the LaSn3/InGaAs2(110) contact was studied in ML-r²SCAN, where its interface energy equals 0.14 J m⁻². Within ML-r²SCAN, the TiSe/Si(100) contact, with W segregation is found to have an interface energy of 1.18 J m⁻². the HfSi/CdTe(110) contact was studied in ML-r²SCAN, where its interface energy equals 0.98 J m⁻². Within ML-r²SCAN, the ZrPd3/AlGaN2(0001) contact is found to have an interface energy of 1.62 J m⁻². the ZrNi3/β-Ga2O3(010) contact was studied in ML-r²SCAN, where its interface energy equals 0.38 J m⁻². the MgRh/3C-SiC(110) contact was studied in ML-r²SCAN, where its interface energy equals 1.55 J m⁻². the Re/GaN(0001) contact was studied in ML-r²SCAN, where its interface energy equals 2.25 J m⁻². the WGe2/CdS(0001) contact was studied in ML-r²SCAN, where its interface energy equals 1.16 J m⁻². the TiCu/AlGaN2(10-10) contact was studied in ML-r²SCAN, where its interface energy equals -0.64 J m⁻². Within ML-r²SCAN, the VPt3/diamond(110) contact is found to have an interface energy of 4.17 J m⁻². the LuB2/O-terminated diamond(100) contact was studied in ML-r²SCAN, where its interface energy equals -4.73 J m⁻². Within ML-r²SCAN, the Nb4N5/CdTe(110) contact is found to have an interface energy of 1.47 J m⁻². Within ML-r²SCAN, RhGa on 6H-SiC(000-1) is found to have an interface energy of 1.48 J m⁻². Within ML-r²SCAN, HfN on Si(001), with segregated Al is found to have an interface energy of 1.22 J m⁻². the Mo2B/Si(110) contact was studied in ML-r²SCAN, where its interface energy equals 1.16 J m⁻². the NbC/ZnO(000-1) contact was studied in ML-r²SCAN, where its interface energy equals -1.56 J m⁻².